| compound | symmetry | method | result |
|---|---|---|---|
| LiBaScCl6 | P-31c, no. 163 | ML-r²SCAN with spin–orbit coupling | conduction-band spin-splitting coefficient α 0.0000 eV Å |
| Ag4NaPu3O12 | Im-3m, no. 229 | ML-r²SCAN | gap to the next-higher conduction band in the same spin channel 0.04 eV |
| potassium hexatitanate (K2Ti6O13) | C2/m, no. 12 | ML-r²SCAN | minimum lattice thermal conductivity κ_min 1.63 W m⁻¹ K⁻¹ |
| Cs3ZnVSe5 | C2/m, no. 12 | ML-r²SCAN+rVV10 and r²SCAN | IR intensity of the most intense mode 308 km/mol |